CsGeSe₂ [C2/m, #12] / ML-r2SCAN+rVV10 (remark: without LO-TO splitting) / highest zone-center phonon frequency: 321 cm⁻¹
Tl₃VSe₄ [Pnma, #62] / ML-DFT-r2SCAN (remark: without LO-TO splitting) / highest zone-center phonon frequency: 368 cm⁻¹
Sr₁₅BeSi₇N₂₀ [Imm2, #44] / ML-DFT-r2SCAN (remark: without LO-TO splitting) / highest zone-center phonon frequency: 1001 cm⁻¹
Bi₃Al₅S₁₂ [P1̄, #2] / ML-DFT-HSE06 (remark: without LO-TO splitting) / highest zone-center phonon frequency: 504 cm⁻¹
CaCrP₂O₇ [P1̄, #2] / ML-r2SCAN+U (remark: without LO-TO splitting) / highest zone-center phonon frequency: 1198 cm⁻¹
CsPrTeCl₂ [Pnma, #62] / ML-r2SCAN+rVV10 (remark: without LO-TO splitting) / highest zone-center phonon frequency: 229 cm⁻¹
Na₅Ac₂Lu₃F₂₀ [P4₂/m, #84] / ML-DFT-r2SCAN (remark: without LO-TO splitting) / highest zone-center phonon frequency: 479 cm⁻¹
Ca₂TaMoO₆ [P2₁/m, #11] / ML-r2SCAN+U (remark: without LO-TO splitting) / highest zone-center phonon frequency: 816 cm⁻¹
CsHgBr3 [C2/c] / ML-r2SCAN+rVV10 (remark: without LO-TO splitting) / highest zone-center phonon frequency: 194 cm⁻¹
FeIn₂GaO₆ [R3, #146] / ML-DFT-r2SCAN (remark: without LO-TO splitting) / highest zone-center phonon frequency: 641 cm⁻¹
Sr₃In₉Bi₃WO₂₇ [P1, #1] / ML-DFT-r2SCAN (remark: without LO-TO splitting) / highest zone-center phonon frequency: 712 cm⁻¹
Ba₂NiCrO₆ [P6̄2m, #189] / ML-r2SCAN+U (remark: without LO-TO splitting) / highest zone-center phonon frequency: 765 cm⁻¹
Na₃NpO₄(OH)₂ [Fdd2, #43] / ML-DFT-r2SCAN (remark: without LO-TO splitting) / highest zone-center phonon frequency: 3533 cm⁻¹
ZrV3O8 [P1] / ML-r2SCAN+U (remark: without LO-TO splitting) / highest zone-center phonon frequency: 853 cm⁻¹
InTe₂ [Pa3̄, #205] / ML-DFT-r2SCAN (remark: without LO-TO splitting) / highest zone-center phonon frequency: 147 cm⁻¹
AlHTe [P3m1] / ML-r2SCAN+rVV10 (remark: without LO-TO splitting) / highest zone-center phonon frequency: 1628 cm⁻¹